Machine-learning estimates, not calculations

fluorite CaF2, interstitial Pd atom in the +2 charge state by surrogate r2SCAN => kinetic barrier to long-range diffusion 2.09 eV
alpha-SnO in P4/nmm, C_O-C_i complex by ML-HSE06 => energy gain upon C_O(0) + C_i(+2) → C_O–C_i(+2) 1.73 eV